These calculated values have been blurred a little, so none is exact

Formula  Symmetry  Case  Theory  Remark  Result
ferroelectric orthorhombic HfO2  -  complex formed by an oxygen vacancy and substitutional aluminum on the hafnium site  approximate DFT-HSE06  -  binding energy (positive if they attract) (Al_Hf(0) + v_O(+2) → Al_Hf–v_O(+2)) 0.6 eV
β-N4Si3  P6_3/m  complex formed by substitutional carbon on the nitrogen site and substitutional boron on the silicon site  approximate DFT-HSE06  -  binding energy (positive if they attract) (Fermi level at the conduction band's bottom) -0.72 eV
HfO4Si  I4_1/amd  oxygen–hafnium divacancy  approximate DFT-HSE06  v_Hf(-4) may not be converged  binding energy (positive if they attract) (v_Hf(-4) + v_O(+1) → v_Hf–v_O(-3)) 2.11 eV
rutile GeO2  P4_2/mnm  complex formed by substitutional arsenic on the germanium site and substitutional aluminum on the germanium site  approximate DFT-HSE06  -  binding energy (positive if they attract) (between neutral defects) 3.74 eV
ZB AsGa  -  complex formed by substitutional oxygen on the arsenic site and substitutional oxygen on the arsenic site  approximate DFT-HSE06  the host may rearrange around O_As–O_As(0)  binding energy (positive if they attract) (between neutral defects) 1.48 eV
zinc-blende InP  F-43m  complex formed by phosphorus on the indium site and substitutional beryllium on the indium site  approximate DFT-HSE06  -  binding energy (positive if they attract) (Fermi level at mid-gap) 0.5 eV
zinc-blende GaP  F-43m  complex formed by a phosphorus vacancy and substitutional cadmium on the gallium site  approximate DFT-HSE06  v_P can rearrange into a lower defect  binding energy (positive if they attract) (Cd_Ga(-1) + v_P(+3) → Cd_Ga–v_P(+2)) 1.69 eV
wurtzite GaN  P6_3mc  complex formed by hydrogen in an interstitial position and substitutional scandium on the gallium site  approximate DFT-HSE06  -  binding energy (positive if they attract) (Sc_Ga(0) + H_i(-1) → Sc_Ga–H_i(-1)) 1.1 eV
BN  F-43m  S on N's site next to S on N's site  approximate DFT-HSE06  -  binding energy (positive if they attract) (S_N(+1) + S_N(+1) + 2 e⁻ → S_N–S_N(0)) 0.18 eV
2H-MoS2  P63/mmc  Ta on Mo's site next to a vacancy of Mo  approximate DFT-HSE06  Ta_Mo–v_Mo(-3) may not be converged; v_Mo(-3) may not be converged  binding energy (positive if they attract) (Fermi level at the conduction band's bottom) -0.86 eV
HfO4Zr  Pc  complex formed by a zirconium vacancy and substitutional tungsten on the hafnium site, ordered arrangement of the alloy atoms  approximate DFT-HSE06  v_Zr can rearrange into a lower defect; a level of W_Hf–v_Zr may be missing  binding energy (positive if they attract) (W_Hf(+2) + v_Zr(-4) → W_Hf–v_Zr(-2)) 1.94 eV
theta-Al2O3  -  complex formed by substitutional nitrogen on the oxygen site and substitutional magnesium on the aluminum site  approximate DFT-HSE06  -  binding energy (positive if they attract) (Mg_Al(-1) + N_O(-1) → Mg_Al–N_O(-2)) -0.57 eV
alpha-quartz O2Si  P3_221  complex formed by an oxygen vacancy and substitutional phosphorus on the silicon site  approximate DFT-HSE06  -  binding energy (positive if they attract) (P_Si(-1) + v_O(0) → P_Si–v_O(-1)) 1.52 eV
β-Ga2O3  C2/m  complex formed by an oxygen vacancy and substitutional titanium on the gallium site  approximate DFT-HSE06  -  binding energy (positive if they attract) (Ti_Ga(0) + v_O(0) → Ti_Ga–v_O(0)) -0.13 eV
3C-SiC  F-43m  Al on Si's site next to interstitial H  approximate DFT-HSE06  Al_Si(0) may not be converged  binding energy (positive if they attract) (between neutral defects) 3.15 eV
zinc-blende SiGe  F-43m  Sb on Si's site next to a vacancy of Ge, an ordered alloy  approximate DFT-HSE06  Sb_Si–v_Ge(0) can rearrange into a lower defect; Sb_Si–v_Ge can rearrange into a lower defect; v_Ge(-1) can rearrange into a lower defect  binding energy (positive if they attract) (Sb_Si(+1) + v_Ge(-1) → Sb_Si–v_Ge(0)) 1.36 eV
diamond-cubic Ge  Fd-3m  divacancy (V2)  approximate DFT-HSE06  -  binding energy (positive if they attract) (v_Ge(-2) + v_Ge(-1) → v_Ge–v_Ge(-3)) 1.19 eV
wurtzite OZn  P6_3mc  complex formed by substitutional nitrogen on the oxygen site and substitutional nitrogen on the oxygen site  approximate DFT-HSE06  -  binding energy (positive if they attract) (N_O(-1) + N_O(-1) → N_O–N_O(-2)) -0.62 eV
2H-WSe2  P63/mmc  N on Se's site next to N on Se's site  approximate DFT-HSE06  N_Se–N_Se(-2) has its parts in two layers  binding energy (positive if they attract) (Fermi level at mid-gap) 0.11 eV
baddeleyite (O2Zr)  -  complex formed by the oxygen self-interstitial and substitutional chlorine on the oxygen site  approximate DFT-HSE06  Cl_O–O_i(0) has rearranged away from the named sites  binding energy (positive if they attract) (between neutral defects) 2.87 eV
w-AlN  -  complex formed by the nitrogen self-interstitial and substitutional zirconium on the aluminum site  approximate DFT-HSE06  -  binding energy (positive if they attract) (Fermi level at mid-gap) 1.69 eV
cubic CdTe  -  complex formed by substitutional phosphorus on the tellurium site and substitutional chlorine on the tellurium site  approximate DFT-HSE06  the host may rearrange around Cl_Te–P_Te(+2); the host may rearrange around P_Te(+1)  binding energy (positive if they attract) (Fermi level at the valence band's top) 0.18 eV
bixbyite In2O3  -  complex formed by substitutional germanium on the indium site and substitutional carbon on the oxygen site  approximate DFT-HSE06  the host may rearrange around C_O–Ge_In(+7); C_O–Ge_In(+7) may not be converged; C_O(+6) may not be converged  binding energy (positive if they attract) (C_O(+6) + Ge_In(+1) → C_O–Ge_In(+7)) -1.57 eV
antiferrodistortive O3SrTi  -  complex formed by hydrogen in an interstitial position and substitutional lanthanum on the strontium site  approximate DFT-HSE06  sensitive to the host's soft mode; the perfect host can distort, which the reference lacks  binding energy (positive if they attract) (La_Sr(+1) + H_i(+1) → La_Sr–H_i(+2)) -0.33 eV
rhombohedral perovskite AlLaO3  -  oxygen divacancy  approximate DFT-HSE06  -  binding energy (positive if they attract) (v_O(0) + v_O(+1) → v_O–v_O(+1)) 0.02 eV
diamond cubic Si  Fd-3m  vacancy of Si next to interstitial O  approximate DFT-HSE06  -  binding energy (positive if they attract) (v_Si(+1) + O_i(0) → v_Si–O_i(+1)) 1.72 eV
GaInO4Zn  P2/m  complex formed by substitutional lithium on the zinc site and substitutional lithium on the zinc site, ordered arrangement of the alloy atoms  approximate DFT-HSE06  -  binding energy (positive if they attract) (Li_Zn(-1) + Li_Zn(0) → Li_Zn–Li_Zn(-1)) -0.17 eV